Rough figures, taken from calculations and perturbed at random.

Entry for As_i diffusion in 4H-SiC (P6_3mc, no. 186, q = +3): approximate HSE06 migration barrier (within the (0 0 1) plane) = about 2.19 eV.
The predicted lowest energy found relative to the nearest pair (charge -2, 2.95 Å apart) for a complex of a substitutional Be impurity and a substitutional Ge impurity in cubic diamond (C), using approximate r²SCAN, is about -1.48 eV.
For a complex of Ga replacing Al and a vacant Al site in theta-Al2O3, the binding energy (positive if they attract) (between neutral defects) at the approximate HSE06 level of theory is about 0.0 eV.
In this work, the valence band offset (Si less Si0.75Ge0.25) for the interface of Si on Si0.75Ge0.25(001) (remark: the alloy is an ordered stand-in) at the approximate HSE06 level is -0.12 eV.
Density functional theory with approximate r²SCAN puts the segregation energy (from the interior of Si) for Sb_Ge or Sb_Si at the Si0.75Ge0.25/Si(001) interface (sheet concentration of 1.69×10¹⁴ atoms/cm²) (remark: the alloy is an ordered stand-in) at about 0.0 eV.
The entry for a complex of Ta replacing Sn and a vacant O site in rutile SnO2 (P4_2/mnm, no. 136) records the approximate PBE0 transition level above valence band (+3/+1) as about 2.5 eV.
What does approximate HSE06 give for the segregation energy (from the interior of Si0.75Ge0.25) of In in place of Ge or Si at the interface of Si on Si0.75Ge0.25(001) (1.66×10¹⁴ per cm²) (remark: the alloy is an ordered stand-in)? about -0.1 eV.
Within the approximate r²SCAN approximation, the segregation energy per defect for a Σ3(112) grain boundary in Ir with P for its tight atom takes the value -0.6 eV.
